# Approximate values from a learned model for materials that may not exist (not calculations)

compound & symmetry & case & functional & VBM depth below vacuum [eV] \\
\hline
(121)-oriented BAlO$_{3}$ surface & #62 & - & ML-DFT (r2SCAN) & 7.5 \\
(0001)-oriented WIn$_{2}$Ba$_{3}$O$_{9}$ surface & #164 & - & ML-DFT (r2SCAN) & 4.6 \\
(10$\bar{1}$0)-oriented Mn$_{3}$Cd$_{2}$O$_{8}$ surface & #186 & - & ML-r²SCAN+U & 6.4 \\
(10$\bar{1}$1)-oriented ordered Cd$_{0.25}$Zn$_{0.75}$Se surface & #186 & - & ML-r²SCAN+rVV10 & 5.8 \\
(001)-oriented InLiSe$_{2}$ surface & #115 & - & ML-r²SCAN+rVV10 & 5.1 \\
(001)-oriented UCaO$_{5}$ surface & #85 & - & ML-DFT (r2SCAN) & 7.4 \\
(001)-oriented Zn$_{13}$La$_{2}$O$_{16}$ surface & #12 & - & ML-r²SCAN+U+rVV10 & 5.7 \\
Ca3MoO6 & R-3 & (21-34) surface & ML-r²SCAN+rVV10 & 4.6 \\
(110)-oriented Nb$_{2}$HfO$_{7}$ surface & #74 & - & ML-r²SCAN+rVV10 & 7.3 \\
(01$\bar{1}$2)-oriented Ag$_{3}$BO$_{3}$ surface & #167 & - & ML-r²SCAN+U & 5.6 \\
Mg2BeSi2GeP2N4 & P-1 & (001) surface & ML-DFT (r2SCAN) & 5.0 \\
Ra2MnF6 & P-3m1 & (0001) surface & ML-DFT (r2SCAN) & 4.2 \\
(110)-oriented Al$_{4}$As$_{2}$Se$_{3}$ surface & #44 & - & ML-r²SCAN+rVV10 & 6.0 \\
Mg2Al2Cd3S8 & I-4 & (100) surface & ML-DFT (r2SCAN) & 6.6 \\
(112)-oriented NbPCl$_{10}$ surface & #2 & - & ML-r²SCAN+rVV10 & 7.5 \\
KCaAs & P4/nmm & (001) surface & ML-r²SCAN+rVV10 & 2.6 \\
(001)-oriented Nb$_{5}$CuLi$_{4}$O$_{10}$ surface & #10 & - & ML-r²SCAN+U+rVV10 & 2.6 \\
Rb2MgI2Cl2 & I4/mmm & (111) surface & ML-DFT (r2SCAN) & 5.9 \\
(0001)-oriented Sn$_{2}$RbCsO$_{3}$ surface & #166 & - & ML-DFT (r2SCAN) & 2.6 \\
(012)-oriented Tl$_{4}$O$_{4}$C surface & #11 & - & ML-r²SCAN+U & 5.0 \\
(100)-oriented CoHPO$_{3}$·H$_{2}$O surface & #31 & - & ML-r²SCAN+U+rVV10 & 6.4 \\
(10$\bar{2}$)-oriented Ga$_{2}$SrSe$_{4}$ surface & #14 & - & ML-DFT (r2SCAN) & 5.6 \\
(1$\bar{1}$0)-oriented Pb$_{3}$CuBa$_{16}$O$_{24}$ surface & #2 & - & ML-DFT (r2SCAN) & 3.5 \\
(010)-oriented CdGe$_{2}$O$_{3}$ surface & #62 & - & ML-DFT (r2SCAN) & 5.2 \\
(311)-oriented Pu$_{2}$Ac$_{2}$O$_{7}$ surface & #227 & - & ML-DFT (r2SCAN) & 3.6 \\
(001)-oriented Bi$_{5}$Gd$_{3}$S$_{2}$O$_{12}$ surface & #2 & - & ML-DFT (r2SCAN) & 4.7 \\
SrCu2O3 & Cmmm & (131) surface & ML-r²SCAN+U & 4.7 \\
(100)-oriented MoNiBa$_{2}$O$_{6}$ surface & #87 & - & ML-r²SCAN+U & 5.6 \\
(10$\bar{1}$1)-oriented AgBS$_{2}$ surface & #161 & - & ML-DFT (r2SCAN) & 5.8 \\
(100)-oriented Fe$_{4}$SeS$_{3}$Cl$_{3}$F surface & #5 & - & ML-r²SCAN+rVV10 & 6.4 \\
Sr6Ca3Ga4B2N12 & P-3m1 & (0001) surface & ML-DFT (r2SCAN) & 3.4 \\
(110)-oriented MgNaP surface & #216 & - & ML-DFT (r2SCAN) & 4.1 \\